Rough figures, taken from calculations and perturbed at random.

As for an O–Ga defect pair (O_i–Ga_Si) in zinc-blende SiGe (chemically ordered alloy), the association energy (neutral pair from neutral constituents, > 0 is attractive) with approximate HSE comes out at about -0.05 eV.
Evaluating the association energy (neutral pair from neutral constituents, > 0 is attractive) for Al on Sc's site next to a vacancy of Sc in cubic Sc2O3 (Ia-3) with approximate HSE gives 0.7 eV.
Evaluating the association energy (neutral pair from neutral constituents, > 0 is attractive) for a H–C defect pair (H_i–C_S) in 2H-WS2 with approximate HSE gives about 3.07 eV.
Note that the approximate HSE association energy (neutral pair from neutral constituents, > 0 is attractive) for As on Ge's site next to As on Ge's site in rutile GeO2 (P42/mnm) is about 0.24 eV.
We report the approximate HSE association energy (neutral pair from neutral constituents, > 0 is attractive) for La on Hf's site next to W on Hf's site in monoclinic HfO2 (P21/c) as about 3.1 eV.
Note on an O–C defect pair (O_i–C_Si) in α-quartz SiO2: association energy (neutral pair from neutral constituents, > 0 is attractive) with approximate HSE is 1.48 eV.
For the association energy (neutral pair from neutral constituents, > 0 is attractive) for a Zr–S defect pair (Zr_Al–S_N) in wurtzite AlN, the approximate HSE value is 1.51 eV.
Approximate HSE predicts the association energy (neutral pair from neutral constituents, > 0 is attractive) for a H–In defect pair (H_i–In_Ga) in wurtzite GaN (P63mc) to be about 0.1 eV.
Within the approximate HSE approximation, the association energy (neutral pair from neutral constituents, > 0 is attractive) for an O–C defect pair (O_C–C_Si) in beta-SiC takes the value about 2.0 eV.
The approximate HSE data give the association energy (neutral pair from neutral constituents, > 0 is attractive) for a N–C defect pair (N_i–C_i) in diamond cubic Si (Fd-3m) as about 3.27 eV.
The association energy (neutral pair from neutral constituents, > 0 is attractive) for a H–C defect pair (H_i–C_Si) in diamond cubic Si (Fd-3m), according to approximate HSE, is 1.1 eV.
With the approximate HSE functional, the association energy (neutral pair from neutral constituents, > 0 is attractive) for an O–As defect pair (O_As–As_Ga) in zinc-blende GaAs works out to 2.15 eV.
Method: approximate HSE; property: association energy (neutral pair from neutral constituents, > 0 is attractive); structure: a S–In defect pair (S_N–In_Ga) in wurtzite GaN (P63mc); value: -0.37 eV.
Q: What is the approximate HSE association energy (neutral pair from neutral constituents, > 0 is attractive) for a Ga–C defect pair (Ga_Hf–C_O) in HfZrO4 (Pc, chemically ordered alloy)? A: about 4.03 eV.
The approximate HSE value of the association energy (neutral pair from neutral constituents, > 0 is attractive) for a B–B defect pair (B_Si–B_Ge) in zinc-blende SiGe (chemically ordered alloy) (remark: B_Si(-1) can rearrange into a lower defect) is about -0.86 eV.
Evaluating the association energy (neutral pair from neutral constituents, > 0 is attractive) for Al on Si's site next to Cl on C's site in 4H-SiC (P63mc) with approximate HSE gives 3.54 eV.
